Sr5GeSb2 [Pnma] was studied in ML-r2SCAN + SOC, where its spin-orbit-induced spin splitting in the conduction band equals 0.0 meV.
Sr3SbP [P2_1/c] was studied in ML-r2SCAN + SOC, where its spin-orbit-induced spin splitting in the conduction band equals 0.0 meV.
silver thallium fluoride (AgTlF4) [C2/c] was studied in ML-r2SCAN + SOC, where its spin-orbit-induced spin splitting in the conduction band equals 0.0 meV.
C2H4O2Cl2 [P2_1/c] was studied in ML-r2SCAN + SOC, where its spin-orbit-induced spin splitting in the conduction band equals 0.0 meV.